Estimates from a network trained on simulations for real and hypothetical materials (not calculations):

When Y₄CS(001) [P2/m, #10] is calculated with ML-r2SCAN meta-GGA, the surface energy γ is 0.92 J/m2.

We ran ML-r2SCAN on a learned potential's paths on Ta diffusing interstitially in LiTaB₃ [R3̄m, #166] (path: the easiest) and found that its migration energy barrier is 1.49 eV.

We ran ML-r2SCAN meta-GGA on amorphous Ge54Al32B14 oxide (remark: a learned potential made the glass) and found that its static relative permittivity is 6.56.

When melt-quenched amorphous Ta-B-O (cation ratio Ta:B = 82:18) is calculated with ML-r2SCAN+rVV10 (remark: a learned potential made the glass), the Young's modulus of elasticity is 85 GPa.